Estimated by a model fitted to DFT

ML-predicted HSE06 gives a single W atom replacing Ga adjacent to substitutional I on the O site in β-Ga2O3 a reaction energy gain for I_O(+1) + W_Ga(+2) → I_O–W_Ga(+3) of -0.92 eV.
ML-predicted HSE06 predicts that a nearest-neighbor pair of Cd substituting for Hf and C on the Hf site in polar orthorhombic HfO2 has a pair binding energy at total charge -6 of -0.54 eV.
ML-predicted HSE06 gives Li at an interstitial site in the first coordination shell of the Y-on-Ga substitution in wurtzite GaN a binding energy (positive if they attract) (between neutral defects) of 0.11 eV.
surrogate HSE06 predicts that zirconium at a titanium site paired with an oxygen interstitial in anatase TiO2 has a binding energy (positive if they attract) (Fermi level at the host's own trapped hole's level) of 0.06 eV.
ML-HSE06 predicts that a nearest-neighbor pair of hafnium on the lanthanum site and cadmium replacing a lanthanum atom in hexagonal La2O3 has a binding energy (positive if they attract) (between neutral defects) of 4.55 eV.
ML-predicted HSE06 gives a Ta atom occupying a Ce site beside Al on the Ce site in cubic CeO2 a complex binding energy for total charge -1 of 0.33 eV.
ML-estimated HSE06 predicts that the Fe_i-Fe_i pair in alpha-quartz SiO2 has a complex binding energy, Fe_i(-1) + Fe_i(0) → Fe_i–Fe_i(-1) of 0.65 eV.
surrogate HSE06 predicts that a nearest-neighbor pair of arsenic in place of one oxygen atom and an As_In substitution in bixbyite In2O3 has a binding energy associated with As_In(+2) + As_O(+5) → As_In–As_O(+7) of -1.6 eV.
ML-HSE06 predicts that Ca substituting for W paired with Sc in place of one W atom in tungstenite (WS2) (P63/mmc) has a Fermi-level-dependent binding energy at mid-gap of -0.09 eV.
surrogate HSE06 gives the 1NN complex of Si on the O sublattice with interstitial H in α-Al2O3 a reaction energy gain for Si_O(+4) + H_i(+1) → Si_O–H_i(+5) of -0.57 eV.
estimated HSE06 gives the Zn_Mo-Mo_i complex in 2H-MoS2 (P63/mmc) a binding energy for all-neutral constituents of 3.77 eV.
surrogate HSE06 predicts that the 1NN complex of substitutional Y on the C site with the S_C substitutional defect in 4H-SiC has a defect-pair binding energy for S_C(+2) + Y_C(+1) → S_C–Y_C(+3) of -0.16 eV.
surrogate HSE06 gives the first-neighbour pair formed by Nb occupying one Sn site and a single Co interstitial in rutile SnO2 a binding energy (Fermi level at the valence band's top) of -0.87 eV.
ML-HSE06 gives the Fe-on-Ti substitution in the first coordination shell of substitutional Ag on the Sr site in tetragonal SrTiO3 an association energy for Ag_Sr(0) + Fe_Ti(+1) → Ag_Sr–Fe_Ti(+1) of 0.19 eV.
surrogate HSE06 predicts that a Zn vacancy beside C at an O site in wurtzite ZnO (P63mc) has a pair binding energy (C_O(+2) + v_Zn(+1) → C_O–v_Zn(+3)) of 5.97 eV.
surrogate HSE06 gives substitutional Sc on the Si site adjacent to a single Mn interstitial in hafnon, HfSiO4 a stabilization energy of the pair in Sc_Si(-1) + Mn_i(+1) → Sc_Si–Mn_i(0) of 0.82 eV.